formula  space group  system  functional  remark  result
La$_2$Ni$_4$TiZn  Fmmm  -  ML-r²SCAN  -  ħω_p 3.06 eV
(10$\bar{1}$)-oriented CuSi$_4$YZr surface  Pm  -  ML-RPBE  -  N adsorption energy (RPBE) -0.81 eV
RuTa$_6$W$_5$  Immm  -  ML-r2SCAN+rVV10  -  predicted band gap 0.00 eV
(111)-oriented AgF$_6$K$_3$ surface  P2$_1$/c  -  ML-r²SCAN  -  surface formation energy 0.35 J/m2
Zr$_{17}$Si$_{17}$S$_{66}$ glass  -  -  an ML model of a learned potential  -  volumetric mass density 2.66 g/cm³
ZnCuSn2TeSeO12  Pbam  -  ML-r²SCAN  -  mean linear CTE at room temperature 7.1 ×10⁻⁶ K⁻¹
(0001)-oriented NaS$_2$Sm surface  R$\bar{3}$m  -  ML-r2SCAN+rVV10  4f levels left out  IP 3.82 eV
AlInP$_2$ (001) [zincblende (100)] grown on Y$_3$Ge$_4$ (001)  -  -  ML-r2SCAN+rVV10  this method failed a lab check  separation work 1.73 J/m2
BaMnO$_8$V$_2$  P$\bar{3}$  -  ML-HSE  -  predicted band gap 3.64 eV
62.3SiO$_2$–11.4Al$_2$O$_3$–18MgO–8.4La$_2$O$_3$ glass (mol%)  -  -  ML-r²SCAN  a learned potential made the glass  energy of formation -3.09 eV/atom
S$_4$SnThTl$_2$  P2/m  -  ML-HSE  -  predicted band gap 1.30 eV
Ge$_2$MnO$_5$  P2$_1$/c  -  ML-r2SCAN+rVV10  -  E$_f$ -1.88 eV/atom
Ga$_8$Ni$_3$Y$_3$  Immm  -  ML-GGA-PBEsol  -  incompressibility 105 GPa
calcium oxide (100) grown on tungsten mononitride (0001)  -  -  ML-r2SCAN+rVV10  this method failed a lab check  separation work 1.95 J/m2
AuP$_4$Si  P6$_3$/mmc  -  ML-r²SCAN  -  predicted band gap 0.00 eV
CuAu(101) on Y2Si2O7(111) (thortveitite structure)  -  -  ML-r2SCAN+rVV10 with HSE06 band edges  -  n-type Schottky barrier 2.89 eV
ScSn$_2$Zn$_2$  Cmcm  -  ML-r²SCAN  -  shear modulus of elasticity 43.0 GPa
70.1SiO$_2$–29.9La$_2$O$_3$ glass (mol%)  -  -  ML-r²SCAN  a learned potential made the glass  predicted E$_{gap}$ (incl. tail states) 4.56 eV
Ga6Fe6Ni2Sn3Pt  Cm  -  ML-r²SCAN  -  incompressibility 115 GPa
Si$_{0.59}$La$_{0.21}$B$_{0.15}$Zr$_{0.05}$O$_{0.317}$N$_{1.002}$ glass  -  -  ML-r2SCAN with HSE06's shift  a learned potential made the glass; this method failed a lab check  predicted E$_g$ (Tauc) 3.78 eV
ScInO3  R-3  (01-12) surface, from the bulk band edges  ML-HSE  -  IP 6.85 eV
BaOSeZn  R3m  -  ML-HSE  -  predicted band gap 3.09 eV
InAlAs$_2$ (001)–scandium dodecaboride interface  -  -  ML-r²SCAN  -  interfacial energy 1.53 J/m2
Cs2InAlSe4  C2/c  -  ML-r²SCAN  -  incompressibility 20.7 GPa
(0001)-oriented Cu$_3$Ga$_4$Mn$_{12}$V$_5$ surface  R$\bar{3}$m  -  ML-r²SCAN  -  surface formation energy 1.80 J/m2
(210)-oriented B$_2$FePt surface  P2$_1$/m  -  ML-RPBE  -  N adsorption energy (RPBE) -0.24 eV
HgMgTe$_2$  P$\bar{4}$m2  antisite tellurium on the magnesium sublattice (Te$_\text{Mg}$)  ML-r2SCAN+rVV10 with HSE06 band edges  further charges may be stable  transition level ε(+/0) measured from the VBM 0.54 eV
Co$_{49}$Fe$_{15}$B$_{20}$Nb$_{16}$ glass  -  -  ML-r²SCAN  a learned potential made the glass; the modulus is about 15% above a fully relaxed glass's  modulus of elasticity 182 GPa
KMo$_2$O$_8$Y  P$\bar{3}$m1  -  ML-GW (G0W0@r2SCAN)  -  predicted band gap 6.83 eV
1L zirconium trisulfide contacted by gallium (010)  -  -  ML-r2SCAN+rVV10  -  work of adhesion W$_{adh}$ for rigid separation 0.88 J/m2
F-43m SiGe(110) on Cmc21 Ag2GeS3(100)  -  -  ML-r2SCAN+rVV10 with HSE06 band edges  -  valence band discontinuity ΔE$_v$ (positive if higher in the film) 1.01 eV
Fe$_3$InN  Pm$\bar{3}$m  neutral nitrogen vacancy (V$_\text{N}$), N-rich  ML-r²SCAN  -  defect formation enthalpy ΔH$_f$ 1.22 eV